Machine-learning estimates, not calculations

Q: What does ML-DFT (r2SCAN) give for Re hopping between interstitial positions in ZnO in P6<sub>3</sub>mc, no. 186 (wurtzite, 2+ charge state)?
A: The migration barrier is 1.05 eV.

Task: estimate the surrogate hybrid DFT (HSE06) result for a vacancy of Si next to interstitial Cl in 4H-SiC in P63mc (remark: shallow levels aren't counted).
Answer: (2−/3−) level relative to the valence band maximum 2.92 eV

Task: estimate the ML-predicted hybrid DFT (HSE06) result for Nb on Zr's site next to interstitial N in ZrSiO4 in I41/amd.
Answer: binding energy E<sub>b</sub> (positive = bound) for p-type limit, E<sub>F</sub> = E<sub>v</sub> -0.88 eV

Q: What does ML-estimated hybrid DFT (HSE06) give for a defect pair of W substituting for Zn and a Co interstitial defect in InGaZnO<sub>4</sub> in P2/m, no. 10 (ordered alloy)?
A: The binding energy E<sub>b</sub> (positive = bound) for (W<sub>Zn</sub>-Co<sub>i</sub>) (q = +4) from W<sub>Zn</sub> (q = +3) + Co<sub>i</sub> (q = +1) is -1.07 eV.

Task: estimate the estimated hybrid DFT (HSE06) result for a defect pair of Ga substituting for O and an O-on-Al antisite defect in rhombohedral LaAlO<sub>3</sub> in R-3c, no. 167.
Answer: binding energy E<sub>b</sub> (positive = bound) for E<sub>F</sub> = E<sub>v</sub> + E<sub>g</sub>/2 3.35 eV

Task: estimate the ML-estimated hybrid DFT (HSE06) result for a defect pair of a Cl interstitial defect and a Li interstitial defect in cubic diamond (C) (remark: shallow levels aren't counted).
Answer: (0/−) level relative to the valence band maximum 5.14 eV

Q: What does estimated hybrid DFT (HSE06) give for a defect pair of F substituting for O and a Co interstitial defect in monoclinic ZrO<sub>2</sub>?
A: The binding energy E<sub>b</sub> (positive = bound) for E<sub>F</sub> = E<sub>v</sub> + E<sub>g</sub>/2 is -0.2 eV.

Q: What does ML-estimated hybrid DFT (HSE06) give for a defect pair of C substituting for Si and Re substituting for Si in alpha-quartz SiO<sub>2</sub> in P3<sub>2</sub>21, no. 154 (remark: shallow levels aren't counted)?
A: The (+/0) level relative to the valence band maximum is 4.2 eV.

Q: What does surrogate hybrid DFT (HSE06) give for a defect pair of Ga substituting for N and La substituting for Al in wurtzite AlN in P6<sub>3</sub>mc, no. 186 (remark: shallow levels aren't counted)?
A: The (3+/2+) level relative to the valence band maximum is 1.07 eV.

Q: What does ML-hybrid DFT (HSE06) give for a defect pair of Ni substituting for Ga and a Ga monovacancy in zinc blende GaAs?
A: The binding energy E<sub>b</sub> (positive = bound) for (Ni<sub>Ga</sub>-V<sub>Ga</sub>) (q = -4) from Ni<sub>Ga</sub> (q = -1) + V<sub>Ga</sub> (q = -3) is -0.69 eV.

Task: estimate the ML-predicted hybrid DFT (HSE06) result for B on Al's site next to Sr on Al's site in alpha-Al2O3 in R-3c (remark: shallow levels aren't counted).
Answer: (+/0) level's depth below the conduction band minimum 7.16 eV

Task: estimate the ML-predicted hybrid DFT (HSE06) result for a defect pair of S substituting for Te and a Cd monovacancy in sphalerite-type CdTe.
Answer: binding energy E<sub>b</sub> (positive = bound) for neutral defects 0.21 eV